Properties predicted by machine learning for materials that may not exist.

crystal & space group & case & method & result \\
\hline
ZnVMoO4 & C2/c & (010) surface & ML-RPBE & oxygen adsorption energy calculated with the RPBE functional -0.55 eV \\
RuS4Ti & Cmmm & (0 1 0) facet & an ML model of the study of adsorption in HSE06 (starting from r2SCAN's structures) & CO adsorption energy (HSE06) -0.51 eV \\
As3ScW & Pnma & (1 1 2) facet & an ML model of the study of adsorption in HSE06+D4 (starting from r2SCAN's structures) & HSE06+D4 adsorption energy of fluorine -1.69 eV \\
Hf2Ni3Pd3 & P63/mmc & (10-12) facet & ML-RPBE & hydrogen adsorption energy calculated with the RPBE functional -0.64 eV \\
Al6La4Sn15Y8 & Amm2 & (0 0 1) facet & ML-RPBE & RPBE-calculated adsorption energy E_ads for OH -0.95 eV \\
AlRh3SiZr & P3m1 & (01-12) facet & ML-RPBE & carbon adsorption energy calculated with the RPBE functional 2.31 eV \\
As3Ga4Sn & P-43m & (1 0 0) facet & ML-RPBE & RPBE-calculated adsorption energy E_ads for OH -0.24 eV \\
Au7Cu11Si2 & P4/mmm & (1 0 3) facet & ML-RPBE & hydrogen adsorption energy calculated with the RPBE functional -0.11 eV \\
CoNiZn & P4/mmm & (0 0 1) facet & an ML model of the study of adsorption in HSE06+D4 (starting from r2SCAN+rVV10's structures) & energy of adsorption of CO from the D4-corrected HSE06 hybrid functional -1.17 eV \\
TiAl3 & Pm-3m & (111) surface & an ML model of the study of adsorption in HSE06 (starting from r2SCAN's structures) & S adsorption energy (HSE06) -1.74 eV \\
Ge2NbSb2V & P4mm & (0 0 1) facet & ML-RPBE & oxygen adsorption energy calculated with the RPBE functional 0.62 eV \\
Pd5SbY & P4/mmm & (0 0 1) facet & an ML model of the study of adsorption in HSE06+D4 (starting from r2SCAN's structures) & energy of adsorption of COOH from the D4-corrected HSE06 hybrid functional -1.22 eV \\